P3121 Se(10-10) on Ima2 Ca2Ga2O5(010) by ML-r²SCAN+rVV10 (remark: this method failed a lab check) -> separation work 0.5 J m⁻²
Cr2NiSb3(001) surface (#115) by ML-RPBE -> DFT (RPBE) adsorption energy for N* 0.3 eV
Tm9HfMg2N8 (#83) by ML-r²SCAN+rVV10 -> shear modulus 99 GPa
amorphous In15Se85 by ML-r²SCAN+rVV10 (remark: a learned potential made the glass) -> formation energy -0.1 eV atom⁻¹
cubic SrN2O6(100)/trigonal CaI2(0001) interface by ML-r²SCAN+rVV10 (remark: this method failed a lab check) -> separation work 0.1 J m⁻²
Mg2Ag9Al4 (P-3m1) by ML-r2SCAN -> intraband plasma frequency 6.6 eV
Zn2BaO3 (#36) by ML-HSE06 with spin-orbit coupling where it matters, over all directions -> conduction-band effective mass 0.3 m_0
BaNb2O6 (C2221) by ML-r2SCAN -> direction-averaged phonon thermal conductivity of the isotopically pure crystal at room temperature from the Boltzmann transport equation with r2SCAN 1.9 W m-1 K-1
orthorhombic FeP2(010)/cubic InP(110) junction, lattice match 2 by ML-r²SCAN+rVV10 with HSE06 band edges -> barrier height for holes going from FeP2 to InP -0.2 eV
CaMgMo6S8 (#1), T = 300 K by ML-r2SCAN -> isotopically pure lattice thermal conductivity 1.6 W m-1 K-1
Ba4Ag2O7 (#14) by ML-r2SCAN (remark: without LO-TO splitting) -> highest Γ-point phonon frequency 582 1/cm
Mg(0001)/rutile-type SnO2(100) stack by ML-r²SCAN+rVV10 with HSE06 band edges -> n-type barrier height -0.7 eV